# A fitted model's guesses for real and hypothetical materials (not calculations)

[ML-r²SCAN] CrMnSi (Pnma): mean linear CTE at room temperature = 11.9 ppm/°C
[ML-r²SCAN, quasi-harmonic to first order] Zr3Be4B4 (I4/mmm): average linear CTE at room temperature (r2SCAN) = 6.8 ppm/°C
[ML-r²SCAN+rVV10 with HSE06 band edges] Au(110) contact to monolayer PdSe₂ (remark: this method failed a lab check): electron injection barrier = 0.80 eV
[ML-r²SCAN+rVV10] a-Ge₂₃.₅Bi₁₀.₅Hf₁.₁O₆₄.₉ (remark: a learned potential made the glass): mass density = 5.68 g cm⁻³